# Neural-network predictions for known or invented materials

Formula; Space group; System; Method; Remark; Result
amorphous 55.1ZrO₂–32.6HfO₂–12.4Ta₂O₅ (mol%); -; -; ML-r2SCAN with HSE06's shift; "a learned potential made the glass; this method failed a lab check"; estimated E_Tauc 4.92 eV
Nb₂O₅(111)/CaH₂(001) stack, coincidence cell 2; -; -; ML-r2SCAN+rVV10 with HSE06 band edges; -; valence band offset of Nb₂O₅ with respect to CaH₂ -1.86 eV
PtSnP₈F₂₄; R3m; (112̄0) surface; ML-r2SCAN+rVV10; -; valence band maximum below the vacuum level 6.78 eV
Zr₃In₂N; P4₁32; neutral vacant N site, μ_N at the N-rich limit; ML-r2SCAN; -; E_f 3.89 eV